compound & method & n-type SBH [eV] \\
\hline
lithium(110) deposited on orthorhombic perovskite-type lanthanum indate (100) & ML-r²SCAN+rVV10 with HSE06 band edges & 0.61 \\
cobalt aluminide (110) deposited on fluorite-type barium fluoride (110) & ML-r²SCAN+rVV10 with HSE06 band edges & 3.26 \\
palladium(111) deposited on K2NiF4-type strontium orthotitanate (001) & ML-r²SCAN+rVV10 with HSE06 band edges & 1.48 \\
aluminum(111) deposited on rock salt-type barium oxide (001) & ML-r²SCAN+rVV10 with HSE06 band edges & 0.36 \\
CuPd(110) deposited on La-terminated X1 oxyorthosilicate-type lanthanum oxyorthosilicate (010) & ML-r²SCAN+rVV10 with HSE06 band edges & 2.89 \\
vanadium(110) deposited on rutile-type zinc fluoride (110) & ML-r²SCAN+rVV10 with HSE06 band edges & 1.34 \\
Bi(0001) on BN(0001) (layered boron nitride structure) & ML-r²SCAN+rVV10 with HSE06 band edges & 2.93 \\
Cu3Au(111) deposited on wurtzite-type aluminum nitride (11−20) & ML-r²SCAN+rVV10 with HSE06 band edges & 3.10 \\
platinum(001) deposited on zabuyelite-type lithium carbonate (001) & ML-r²SCAN+rVV10 with HSE06 band edges & 4.86 \\
copper(111) deposited on cubic perovskite-type potassium tantalate (110) & ML-r²SCAN+rVV10 with HSE06 band edges & -0.35 \\
iridium(111) deposited on BaO-terminated cubic perovskite-type barium stannate (001) & ML-r²SCAN+rVV10 with HSE06 band edges & 0.33 \\
CuAu(101) deposited on M′-fergusonite-type yttrium tantalate (010) & ML-r²SCAN+rVV10 with HSE06 band edges & 1.46 \\